* Ca₄Ge₉Sb₂Se₁₅ in Pnma, No. 62, H substituting for Se (H_Se): ML-r2SCAN+rVV10 with HSE06 band edges (remark: further charges may be stable) charge-state transition level (0/+) under the CBM 0.85 eV
* ordered Mg₀.₁₂₅Cd₀.₈₇₅O in P3m1, No. 156, Bi substituting for O (Bi_O): ML-r2SCAN with HSE06 band edges (remark: further charges may be stable) charge-state transition level (0/+) under the CBM 0.11 eV
* SrGeTeO6 in P312, interstitial Te: ML-HSE (remark: further charges may be stable) charge-state transition level (0/+) under the CBM 1.80 eV
* La₃InO₆ in Cmc2₁, No. 36, N substituting for O (N_O): ML-r2SCAN with HSE06 band edges (remark: further charges may be stable) charge-state transition level (0/+) under the CBM 2.26 eV